Estimates, from a fitted model

# ML-estimated melting point [K]
Lu2Mn is 1319
MnAgSb is 1020
Fe2Sb is 1206
CaAl4 is 1096
Fe3In2Se2 is 982
Ba2Ca(InO2)6 [R-3] is 1897
Nb1.128Se1.6Te0.4 [R3m] is 1568
InCl3 (indium(III) chloride) is 681